Machine-learning estimates for known or invented materials (not simulated directly)

Ni2Ge/4H-SiC(000-1) metal-semiconductor junction
functional: ML-DFT (r2SCAN)
interfacial energy: 1.42 J m-2

tetragonal AsIn3 (I-4), neutral As monovacancy, As-rich
functional: ML-DFT (r2SCAN)
E_f: 1.50 eV

rhombohedral Fe3Si6VW3Zr2 (R-3m)
functional: ML-DFT (r2SCAN)
modulus of rigidity: 128 GPa

amorphous ZnO–Ga2O3–SnO2–TiO2 (61.4 mol% ZnO, 13.6 mol% Ga2O3, 17 mol% SnO2, 8 mol% TiO2)
functional: ML-r2SCAN+rVV10
remark: a learned potential made the glass
per-atom formation energy: -1.86 eV/atom

rhombohedral Hf2In2Rh3 (R3m)
functional: ML-DFT (r2SCAN)
modulus of rigidity: 58 GPa

monoclinic OTi4Zr4 (C2/m), (31-2) facet
functional: ML-DFT (r2SCAN)
work function φ: 3.84 eV

amorphous WO3–Y2O3–SrO (87.2 mol% WO3, 6.4 mol% Y2O3, 6.4 mol% SrO)
functional: ML-DFT (r2SCAN)
remark: a learned potential made the glass
static k value: 10.6

amorphous SiO2–B2O3–La2O3 (67.5 mol% SiO2, 25.8 mol% B2O3, 6.6 mol% La2O3)
functional: ML-r2SCAN+rVV10
remark: a learned potential made the glass
per-atom formation energy: -2.89 eV/atom

orthorhombic BaPRh (Pna21), (120) facet
functional: ML-DFT (r2SCAN)
surface energy σ: 0.81 J m-2

Pb2Zn(BO3)2 (R-3m)
functional: ML-DFT (r2SCAN)
mh*: 1.98 m0

orthorhombic HfMoV2 (Immm), (102) facet
functional: ML-DFT (r2SCAN)
Cl adsorption energy (r2SCAN): -2.80 eV

Zr2Pt2Ga (C2/c), (100) surface
functional: ML-DFT (r2SCAN)
work function φ: 3.96 eV

tetragonal Co4SnTa2Zn (P4/mmm), (102) facet
functional: ML-DFT (r2SCAN)
work function φ: 4.40 eV

tetragonal BeGeRb2Se4 (I-4)
functional: ML-DFT (r2SCAN)
estimated band gap: 2.26 eV

β-Al1.5Ga0.5O3/β-AlGaO3 heterostructure, pseudomorphic on β-Al0.5Ga1.5O3(001)
functional: an ML model of a dielectric-dependent hybrid + spin-orbit coupling
remark: this method failed a lab check
CBM of β-AlGaO3 relative to β-Al1.5Ga0.5O3: -0.39 eV

amorphous La48Ni43Si9 oxide
functional: ML-r2SCAN+rVV10
remark: a learned potential made the glass
per-atom formation energy: -2.93 eV/atom